Fr$_{10}$Zn$_{2}$AgBiP$_{4}$ [R-3m, No. 166]
functional: ML-r2SCAN+rVV10
predicted band gap: 0.74 eV

NaCuSnTe2 [Pnma], (010) surface
functional: ML-DFT-r2SCAN
ionization energy: 4.22 eV

Ti$_{5}$Mn$_{4}$Pd [P4/mmm, No. 123]
functional: ML-DFT-r2SCAN
plasma frequency: 3.59 eV

Y2MgS4 [I-4m2], (001) surface
functional: ML-r2SCAN+rVV10
ionization energy: 6.11 eV

FeIn$_{2}$Ge [Cmc2$_{1}$, No. 36]
functional: ML-DFT-r2SCAN
predicted band gap: 0.00 eV

Cs$_{2}$Pb(OH)$_{6}$ [R-3, No. 148], temperature: 300
functional: ML-DFT-r2SCAN
mean lattice thermal conductivity with one isotope of each element at 300 K by the Boltzmann equation in r2SCAN: 1.38 W/(m K)

film of crystalline Zn on a-Al$_{2}$O$_{3}$, with 4.5 O/nm² at the interface
functional: ML-DFT-r2SCAN
remark: a learned potential made the glass; this method failed a lab check
effective work function: 4.75 eV

DyCo3Ni2(10-10) surface [P6/mmm]
functional: ML-DFT-r2SCAN
adsorption energy of H2O by r2SCAN: -0.89 eV